Estimates, from a fitted model

ML-estimated lattice constant c [Å]:
intermetallic Pr(CrSn)6 (P6/mmm) is 8.65
Co5Si3 (cobalt silicide) (P6_3/mmc) is 6.20
InHSe (P-6m2) is 6.69
Ni4S (nickel sulfide) (I4/m) is 4.094
LiCa3C2O7F3 (P3_2) is 8.47
La2CdPd2 (P4/mbm) is 3.808
Sm2S2(SiN2) (P-3m1) is 7.81
SiNiF6 (R-3m) is 14.54